Surrogate-model predictions for materials that may not exist (not calculations)

According to ML-DFT (r2SCAN), NpTeO₆ (No. 148) has an electron effective mass in the ab plane of 1.38 m0.

At the ML-r²SCAN+U+rVV10 level, MnOsBr₆ (No. 162) shows an electron effective mass in the ab plane of 7.1 m0.

At the ML-DFT (r2SCAN) level, Sr₃MgSiO₆ (No. 167) shows an electron effective mass in the ab plane of 0.50 m0.

According to ML-r²SCAN+rVV10, Tl₂Si₄O₉ (No. 176) has an electron effective mass in the ab plane of 0.96 m0.

At the ML-r²SCAN+rVV10 level, AgInGeS₄ (No. 82) shows an electron effective mass in the ab plane of 0.254 m0.

At the ML-r²SCAN+rVV10 level, FrGaSbH (No. 156) shows an electron effective mass in the ab plane of 0.049 m0.

According to ML-r²SCAN+U, Cs₂Mn₉Ga₂NiO₂₂ (No. 146) has an electron effective mass in the ab plane of 4.1 m0.

According to ML-r²SCAN+rVV10, Ba₂Sn₂Sb₃AsS₁₂ (No. 194) has an electron effective mass in the ab plane of 0.52 m0.

According to ML-r²SCAN+rVV10, RbLiBr₂ (No. 129) has an electron effective mass in the ab plane of 0.37 m0.

According to ML-DFT (r2SCAN), Ra₄Ti₃Bi₆Os₂O₂₄ (No. 146) has an electron effective mass in the ab plane of 3.0 m0.

According to ML-DFT (r2SCAN), RbPa₂O₅F (No. 123) has an electron effective mass in the ab plane of 10.7 m0.

At the ML-DFT (r2SCAN) level, Mg4Hf3O10 (I4/mmm) shows an electron effective mass in the ab plane of 0.40 m0.

According to ML-r²SCAN+rVV10, Sr₂Ca₂SbPO (No. 107) has an electron effective mass in the ab plane of 0.184 m0.

According to ML-DFT (r2SCAN), LaY₂O₄F (No. 123) has an electron effective mass in the ab plane of 0.68 m0.

At the ML-DFT (r2SCAN) level, Rb₂Zr(AsO₄)₂ (No. 147) shows an electron effective mass in the ab plane of 0.74 m0.

At the ML-r²SCAN+rVV10 level, Sr2At3Br (P3m1) shows an electron effective mass in the ab plane of 0.31 m0.

At the ML-r²SCAN+U level, Mn₃SiO₈ (No. 166) shows an electron effective mass in the ab plane of 1.66 m0.

According to ML-DFT (r2SCAN), zinc phosphide (Zn₃P₂) (No. 137) has an electron effective mass in the ab plane of 0.269 m0.

At the ML-r²SCAN+U level, barium manganese fluoride (BaMnF₄) (No. 140) shows an electron effective mass in the ab plane of 0.57 m0.

According to ML-DFT (r2SCAN), rubidium hexafluoroantimonate (RbSbF₆) (No. 163) has an electron effective mass in the ab plane of 0.91 m0.

At the ML-r²SCAN+rVV10 level, CsKBr2 (R-3m) shows an electron effective mass in the ab plane of 0.38 m0.

At the ML-r²SCAN+rVV10 level, ErAgP₂Se₆ (No. 163) shows an electron effective mass in the ab plane of 1.13 m0.

According to ML-DFT (r2SCAN), Ca₃GeS₄ (No. 123) has an electron effective mass in the ab plane of 0.147 m0.

At the ML-r²SCAN+U level, YCrTeO6 (P-31c) shows an electron effective mass in the ab plane of 1.02 m0.